Surrogate-model predictions for known or invented materials:

| formula | space group | theory | result |
|---|---|---|---|
| LiY4S2 | Cmcm | ML-r²SCAN | unscreened plasma frequency 2.21 eV |
| Co6Nb5Ta2 | R-3m | ML-r²SCAN | unscreened plasma frequency 2.14 eV |
| Ga7Ir4Ca3 | Pmma | ML-r²SCAN | unscreened plasma frequency 3.04 eV |
| Cu3Te8AuBr4 | Cmcm | ML-r2SCAN+rVV10 | unscreened plasma frequency 1.36 eV |
| Ga3PdCa4 | Pmm2 | ML-r²SCAN | unscreened plasma frequency 3.47 eV |
| Rh3Pd4Cd6K9O24 | C2/m | ML-r²SCAN | unscreened plasma frequency 0.54 eV |
| Sn3GaPd4Ag2 | P-4m2 | ML-r²SCAN | unscreened plasma frequency 5.93 eV |
| Ni3V4Si | Immm | ML-r²SCAN | unscreened plasma frequency 3.05 eV |
| Ba4InSn6Pd7Rh2 | P-4m2 | ML-r²SCAN | unscreened plasma frequency 3.93 eV |
| FeCa4O6 | P4mm | ML-r²SCAN | plasma energy ħω_p (r2SCAN) 1.24 eV |
| SnTi5 | Cmcm | ML-r²SCAN | unscreened plasma frequency 1.92 eV |
| CuBa2Si | R3m | ML-r2SCAN+rVV10 | unscreened plasma frequency 2.37 eV |
| MnZrLuB6 | Pbam | ML-r²SCAN | unscreened plasma frequency 2.27 eV |
| La2Fe6Ge5IrRu4 | P4/m | ML-r²SCAN | unscreened plasma frequency 2.13 eV |
| Ti3CrIn3Si2 | P-62m | ML-r²SCAN | unscreened plasma frequency 1.98 eV |
| WNb3Ta4 | P4/mmm | ML-r²SCAN | unscreened plasma frequency 7.74 eV |
| TlCo6Zn5 | Cmmm | ML-r²SCAN | unscreened plasma frequency 3.79 eV |
| Sc6Zn2CN | Fm-3m | ML-r²SCAN | unscreened plasma frequency 2.11 eV |
| Co5Fe2 | R-3m | ML-r²SCAN | unscreened plasma frequency 7.19 eV |
| Au4Sc2Sn | R-3m | ML-r²SCAN | unscreened plasma frequency 3.70 eV |
| Ni5SbTe | P4/mmm | ML-r²SCAN | unscreened plasma frequency 4.31 eV |
| In5PtMg8 | I-4m2 | ML-r²SCAN | unscreened plasma frequency 4.38 eV |
| Bi3SnS2 | P-3m1 | ML-r²SCAN | unscreened plasma frequency 2.83 eV |
| La2Ti6Sn3As2Au6 | R-3m | ML-r²SCAN | unscreened plasma frequency 1.50 eV |
| InZnAgTi | P2 | ML-r²SCAN | unscreened plasma frequency 3.17 eV |
| AgPtMnMg | F-43m | ML-r²SCAN | unscreened plasma frequency 6.57 eV |
| Mg12Pr | I4/mmm | ML-r²SCAN | unscreened plasma frequency 4.19 eV |
| ZnMn2TaY6S5 | P1 | ML-r²SCAN | unscreened plasma frequency 1.64 eV |
| Co3FeGa4Zn2 | Pm | ML-r²SCAN | unscreened plasma frequency 2.44 eV |
| PtSn9Ag3Co4Ca2 | P4/mmm | ML-r²SCAN | unscreened plasma frequency 3.28 eV |
| InBaN2S6 | C2/c | ML-r2SCAN+rVV10 | unscreened plasma frequency 0.90 eV |
| GaZn3La4 | R-3m | ML-r²SCAN | unscreened plasma frequency 3.36 eV |